The numbers that follow are not calculations or measurements: all are machine-learned estimates of what the specified method would give. Some random noise has been added.

Turning to a pair of adjacent defects in MoS2 (P63/mmc) comprising a single Sc interstitial and an interstitial Al atom, the estimated HSE06 neutral-state binding energy amounts to 1.05 eV.
When the Y-on-Zn substitution as a nearest neighbour of As substituting for Zn in ZnS (F-43m) (remark: all defects neutral) is treated with estimated HSE06, the defect-defect binding energy is 0.7 eV.
The short answer is that the estimated HSE06 binding energy (energy released when two neutral defects form a neutral pair) for one Ru atom in an interstitial position and one Mo atom in an interstitial position side by side in zinc-blende CdTe is about 3.3 eV.
According to estimated HSE06, the binding energy (energy released when two neutral defects form a neutral pair) for an extra Mn atom between lattice sites directly beside F at a site normally held by O in rhombohedral LaAlO3 equals about 0.46 eV.
System: the Li_i defect next to the O interstitial in cuprite Cu2O (remark: all defects neutral); functional: estimated HSE06; pair binding energy: 1.6 eV.
We report the estimated HSE06 defect-defect binding energy for one La atom in place of a host B atom directly beside the V_B defect in zinc-blende BAs (remark: all defects neutral) as about 3.5 eV.
Question: For an extra Pt atom between lattice sites next to the Cu-on-Mg substitution in rock-salt MgO, what is the association energy (energy released on pairing, with all species neutral) in estimated HSE06? Answer: 5.8 eV.
For a system consisting of S at a site normally held by O as a nearest neighbour of Sr on the Sc sublattice in Sc2O3 (remark: all defects neutral), the estimated HSE06 defect-defect binding energy is about 1.1 eV.
If you need the binding energy (energy released when two neutral defects form a neutral pair) for the first-neighbour pair formed by the vanadium interstitial and the Ba_In substitutional defect in InP (F-43m), estimated HSE06 gives 2.0 eV.
If estimated HSE06 is used for a complex of the O interstitial and a single Bi atom replacing O at nearest-neighbour separation in θ-Al2O3, the resulting binding energy (neutral pair relative to its separate neutral parts, positive if bound) is 2.02 eV.
The pair stabilization energy (energy saved by combining two neutral defects into a neutral complex) obtained with estimated HSE06 for a vacant Se site in monolayer MoSe2 after capturing an added Li atom on top of the layer is 2.4 eV.
Result for the first-neighbour pair formed by a single Cl interstitial and P occupying one S site in WS2 (P63/mmc) (remark: all defects neutral), estimated HSE06 level, pairwise binding energy: 1.8 eV.
For 4H-SiC with interstitial O sitting right next to the C interstitial, the estimated HSE06 neutral-pair binding energy is 1.9 eV.
For a single Y atom replacing La directly beside one Bi atom in place of a host O atom in La2O3 (P-3m1), the pair stabilization energy (energy saved by combining two neutral defects into a neutral complex) expected from estimated HSE06 is 0.1 eV.
We report the estimated HSE06 neutral-pair binding energy (positive when the pair is more stable than its separate neutral parts) for the P_O substitutional defect and Ge occupying one Y site on neighbouring sites in Y2O3 as 4.9 eV.
Evaluating the pair binding energy (neutral charge states, negative if unbound) for the B interstitial next to one Cl atom in place of a host O atom in ZnO (P63mc) with estimated HSE06 gives about -0.7 eV.
